GaSc5Zr4 in P4/mmm, #123 by ML-DFT (r2SCAN) => elastic constant (C66) 32.7 GPa
H3Li2O3Rb in P2_1/m, #11 by ML-DFT (r2SCAN) => elastic constant (C66) 20.8 GPa
Cl8H20O12P4 in P-1, #2 by ML-r²SCAN+rVV10 => elastic constant (C66) 7.6 GPa
HfSc3Zr12 in P4/mmm, #123 by ML-DFT (r2SCAN) => elastic constant (C66) 47.2 GPa
AgBa2Zn3 in Cm, #8 by ML-DFT (r2SCAN) => elastic constant (C66) 7.9 GPa
CoCuZr2 in Amm2, #38 by ML-DFT (r2SCAN) => elastic constant (C66) 64.6 GPa
Ta2NbSe6 in C2/m by ML-r²SCAN+rVV10 => elastic constant (C66) 21.9 GPa
Ga2Os8Sn in C2/m, #12 by ML-DFT (r2SCAN) => elastic constant (C66) 144.4 GPa
Hf2Mo3Si4 in P2_1/c, #14 by ML-DFT (r2SCAN) => elastic constant (C66) 133.8 GPa
AgH16C19N7 in Pna2_1, #33 by ML-r²SCAN+rVV10 => elastic constant (C66) 2.9 GPa
Hf6NP2 in C2/m, #12 by ML-DFT (r2SCAN) => elastic constant (C66) 113.5 GPa
ScHfZr2P4 in P2/m by ML-DFT (r2SCAN) => elastic constant (C66) 85.0 GPa